Crystal	Space group	Functional	Resistivity ρ at 300 K [μΩ cm]
Rh₂In₁₂Al₆Sc₁₅Sr₃	No. 163	ML-r²SCAN	107
Ru₂AlNb₃	No. 194	ML-r²SCAN	65
Nd5Gd5Ir2Ru2	P4/nmm	ML-r²SCAN	115
Nb₂ZrO₃	No. 71	ML-r²SCAN	30.0
Sr4Ge2SbP2	P4/mmm	ML-PBEsol + spin-orbit coupling	60
Zr₃HfC₃	No. 221	ML-PBEsol	23.4
Cu₃Zn₂MnS₆	No. 115	ML-PBEsol + spin-orbit coupling	49
MgTb	No. 71	ML-r²SCAN	54